Machine-learning estimates, not calculations

| compound | system | method | remark | transition level for +3/+2 relative to the VBM [eV] |
|---|---|---|---|---|
| hexagonal GaN | C on Ga's site next to interstitial C | estimated HSE06 | shallow levels aren't counted | 1.04 |